Machine-learning estimates, not calculations

formula; method; interfacial work of separation [J m⁻²]
P6₃/m Ba₄Ta₂O₉(0001) with a 4H SiC(0001)A overlayer; ML-r2SCAN+rVV10; 0.89